Estimated by a model fitted to DFT

crystal  case  functional  binding energy for all-neutral constituents [eV]
monoclinic Ga2O3  Te substituting for O as a nearest neighbour of the Si_Ga substitutional defect  estimated HSE06  -0.17